These calculated values have been blurred a little, so none is exact

| Formula | Symmetry | Case | Functional | Remark | Result |
|---|---|---|---|---|---|
| alpha-Al2O3 | - | yttrium at an aluminum site next to an yttrium atom occupying an aluminum site | approximate HSE06 | - | CBM-referenced depth of ε(0/-1) 0.18 eV |
| baddeleyite-type HfO2 | - | La_Hf substitution paired with a W_Hf substitution | approximate HSE06 | - | neutral complex dissociation energy 3.3 eV |
| 3C-SiC | - | complex of B replacing a Si atom and B on the Si site | approximate HSE06 | - | 0/-1 ionization level above the VBM 1.28 eV |
| hexagonal GaN | - | single P atom replacing N next to substitutional Fe on the Ga site | approximate HSE06 | - | binding energy (positive if they attract) (Fermi level at the conduction band's bottom) 0.26 eV |
| ZrO2 | P21/c | Mn migration by the interstitial mechanism, monoclinic, charge +2, unpaired electrons: 3 | approximate r2SCAN | If the spin changes on the way, to 5 unpaired electrons, the barrier in r2SCAN could be as low as 2.84 eV; If the spin changes on the way, to 5 unpaired electrons, the barrier in HSE06 could be as low as 2.46 eV | migration energy (along [1 0 1]) 3.09 eV |
| silicon | - | Zn_Si-Cr_i complex | approximate HSE06 | - | 0/-1 thermodynamic level (from VBM) 0.77 eV |